Within ML-r²SCAN+rVV10 shifted to the HSE06 gap, SrYNaBr6 (space group P-31c) is found to have a nc(589 nm) of 1.8.
Within ML-r²SCAN+rVV10 shifted to the HSE06 gap, RbZnBrF2 (space group Cmcm) is found to have a nc(589 nm) of 1.7.
Within ML-r²SCAN+rVV10 shifted to the HSE06 gap, In4YNp3S8 (space group R-3m) is found to have a nc(589 nm) of 3.2.
RbY3Hf2O9 (space group P2_1) was studied in ML-r²SCAN+rVV10 shifted to the HSE06 gap, where its nc(589 nm) equals 1.9.
K2CeCl6 (space group P-3m1) was studied in ML-r²SCAN+rVV10 shifted to the HSE06 gap, where its nc(589 nm) equals 1.8.
FrK2ReO4 (space group I-4) was studied in ML-r²SCAN shifted to the HSE06 gap, where its nc(589 nm) equals 1.8.
Within ML-r²SCAN shifted to the HSE06 gap, SrCa2MoO6 (space group P21/c) is found to have a nc(589 nm) of 2.2.
CsSn2(AsO4)3 (space group R-3c) was studied in ML-r²SCAN shifted to the HSE06 gap, where its nc(589 nm) equals 1.7.
Within ML-r²SCAN+rVV10 shifted to the HSE06 gap, C12H16N2O4S2 (space group P2_1) is found to have a nc(589 nm) of 1.8.
BaPd2F6 (space group I4/mmm) was studied in ML-r²SCAN shifted to the HSE06 gap, where its nc(589 nm) equals 2.0.
Na2ReF6 (space group R-3) was studied in ML-r²SCAN+rVV10 shifted to the HSE06 gap, where its nc(589 nm) equals 1.5.
Within ML-r²SCAN shifted to the HSE06 gap, Li3BaMnN3 (space group R-3) is found to have a nc(589 nm) of 2.7.
Li7In11Ge7Te29Se3 (space group Pc) was studied in ML-r²SCAN+rVV10 shifted to the HSE06 gap, where its nc(589 nm) equals 3.4.
Within ML-r²SCAN shifted to the HSE06 gap+SOC, Rb3TeSe2 (space group Cm) is found to have a nc(589 nm) of 2.7.
Within ML-r²SCAN+rVV10 shifted to the HSE06 gap, PoSe (space group P2_12_12_1) is found to have a nc(589 nm) of 4.6.
CaTm2Se4 (space group Pnma) was studied in ML-r²SCAN shifted to the HSE06 gap, where its nc(589 nm) equals 2.7.
Within ML-r²SCAN shifted to the HSE06 gap, Sr2Ag2TeSeF2 (space group P4mm) is found to have a nc(589 nm) of 2.5.
Within ML-r²SCAN+U+rVV10 shifted to the HSE06 gap, Fr4Cs6Co5Br20 (space group P21) is found to have a nc(589 nm) of 1.8.
Within ML-r²SCAN shifted to the HSE06 gap, Pr2Sr2O5 (space group Pbam) is found to have a nc(589 nm) of 2.0.
MnO2 (space group P63mc) was studied in ML-r²SCAN+U+rVV10 shifted to the HSE06 gap, where its nc(589 nm) equals 2.3.
Sr3SeS3 (space group Pnma) was studied in ML-r²SCAN shifted to the HSE06 gap, where its nc(589 nm) equals 2.3.
Within ML-r²SCAN shifted to the HSE06 gap, Li4Bi3ScS8 (space group R-3m) is found to have a nc(589 nm) of 3.0.
Within ML-r²SCAN+rVV10 shifted to the HSE06 gap, BaCaMgP2 (space group Cmc21) is found to have a nc(589 nm) of 3.2.
Within ML-r²SCAN shifted to the HSE06 gap, Cu2(SeO3)F2 (space group P4/mbm) is found to have a nc(589 nm) of 2.0.
Within ML-r²SCAN+rVV10 shifted to the HSE06 gap, Ge3S5 (space group P2_1/c) is found to have a nc(589 nm) of 2.6.
Within ML-r²SCAN shifted to the HSE06 gap, MnBi4H8S3 (space group Fmmm) is found to have a nc(589 nm) of 3.4.
Within ML-r²SCAN shifted to the HSE06 gap, Mg2InSbO6 (space group C2/m) is found to have a nc(589 nm) of 1.9.
Within ML-r²SCAN+rVV10 shifted to the HSE06 gap, BaZnMnTe3 (space group Cmcm) is found to have a nc(589 nm) of 3.2.
SrCu10O6 (space group Aea2) was studied in ML-r²SCAN+U shifted to the HSE06 gap, where its nc(589 nm) equals 2.5.
Within ML-r²SCAN shifted to the HSE06 gap, NaEuCu2F8 (space group I422) is found to have a nc(589 nm) of 1.6.
Ba3La2UAs6 (space group C2/m) was studied in ML-r²SCAN+rVV10 shifted to the HSE06 gap, where its nc(589 nm) equals 3.4.
Within ML-r²SCAN shifted to the HSE06 gap, NaLi2Cu3Te2Se (space group Amm2) is found to have a nc(589 nm) of 3.0.